{"formula": "a-SiO2/molybdenum oxide/a-HfO2 heterostructure with an interlayer cation sheet density of 10.9×10¹⁴ cm⁻²", "xc": "ML-r2SCAN meta-GGA", "remark": "a learned potential made the glass; this method failed a lab check; the HfO2 is largely crystalline", "threshold-voltage change (ΔV_TH) [V]": -0.245}
{"formula": "amorphous SiO2/HfO2 with an oxide layer of 75% Li and 25% Gd", "xc": "ML-r2SCAN meta-GGA", "remark": "a learned potential made the glass; this method failed a lab check; the HfO2 is largely crystalline", "threshold-voltage change (ΔV_TH) [V]": -0.772}
{"formula": "amorphous SiO2/HfO2 with a mixed-oxide dipole layer (75% Th, 25% Sm)", "xc": "ML-r2SCAN meta-GGA", "remark": "a learned potential made the glass; this method failed a lab check; the HfO2 is largely crystalline", "threshold-voltage change (ΔV_TH) [V]": -0.405}
{"formula": "amorphous SiO2/HfO2 gate stack with CeO_x dipole layer", "xc": "ML-r2SCAN meta-GGA", "remark": "a learned potential made the glass; this method failed a lab check; the HfO2 is largely crystalline", "threshold-voltage change (ΔV_TH) [V]": -0.486}
{"formula": "amorphous SiO2/HfO2 gate stack with TaO_x dipole layer", "xc": "ML-r2SCAN meta-GGA", "remark": "a learned potential made the glass; this method failed a lab check; the HfO2 is largely crystalline", "threshold-voltage change (ΔV_TH) [V]": -0.220}
{"formula": "stack with a mixed oxide of barium (50%) and vanadium (50%) between amorphous SiO2 and amorphous HfO2 at a coverage of 3.6×10¹⁴ cations/cm²", "xc": "ML-r2SCAN meta-GGA", "remark": "a learned potential made the glass; this method failed a lab check; the HfO2 is largely crystalline", "threshold-voltage change (ΔV_TH) [V]": -0.775}
{"formula": "amorphous SiO2/HfO2 with an oxide layer of 50% Be and 50% Tm", "xc": "ML-r2SCAN meta-GGA", "remark": "a learned potential made the glass; this method failed a lab check; the HfO2 is largely crystalline", "threshold-voltage change (ΔV_TH) [V]": -0.133}
{"formula": "stack with a mixed oxide of niobium (50%) and titanium (50%) between amorphous SiO2 and amorphous HfO2 at a coverage of 3.6×10¹⁴ cations/cm²", "xc": "ML-r2SCAN meta-GGA", "remark": "a learned potential made the glass; this method failed a lab check; the HfO2 is largely crystalline", "threshold-voltage change (ΔV_TH) [V]": -0.164}